Surrogate-model predictions

formula; method; remark; W_sep [J/m^2]
Dy (0001) [P6_3/mmc] grown on 6H SiC (10-10); surrogate r²SCAN+rVV10; this method failed a lab check: work of separation; 4.13